* β-In0.25Al0.75GaO3/β-Al0.25In0.5Ga1.25O3 (substrate: β-Al1.5Ga0.5O3(−201)): an ML model of a dielectric-dependent hybrid with spin–orbit coupling (remark: this method failed a lab check) barrier height for electrons going from β-Al0.75In0.25GaO3 to β-Al0.25In0.5Ga1.25O3 -0.64 eV
* BiSc0.25Al0.75O3/Ca0.5Ba0.5HfO3 (substrate: Ba0.5Pb0.5Hf0.25Ti0.75O3(001)): an ML model of a dielectric-dependent hybrid with spin–orbit coupling (remark: this method failed a lab check) barrier height for electrons going from BiAl0.75Sc0.25O3 to Ba0.5Ca0.5HfO3 1.88 eV